ZnPbLi6F12 in #148 was studied in ML-r²SCAN+rVV10, where its me* equals 1.2 mₑ.
TiSrSi2O7 in #14 was studied in ML-r²SCAN+rVV10, where its me* equals 16 mₑ.
Within ML-r²SCAN+U+rVV10, VMnInCl6 in #149 is found to have a me* of 3 mₑ.
Within ML-r²SCAN+rVV10, InCl3 (indium(III) chloride) in #12 is found to have a me* of 0.6 mₑ.
Within ML-r²SCAN+rVV10, Al2Mg2Te5 in #164 is found to have a me* of 0.3 mₑ.
Within ML-r²SCAN+rVV10, C12H8SbN3O5 in P-1 is found to have a me* of 6 mₑ.
Within ML-r²SCAN, CdCs2B9Se9 in #14 is found to have a me* of 0.9 mₑ.
AlLa2N3 in #15 was studied in ML-r²SCAN, where its me* equals 1.2 mₑ.
ZnSnO3 in #161 was studied in ML-r²SCAN, where its me* equals 0.23 mₑ.
Within ML-r²SCAN+rVV10, La3NpRb3S8 in #166 is found to have a me* of 6 mₑ.
FeNiYO5 in #14 was studied in ML-r²SCAN+U, where its me* equals 1.9 mₑ.
InGdRb2Se4 in #164 was studied in ML-r²SCAN+rVV10, where its me* equals 0.3 mₑ.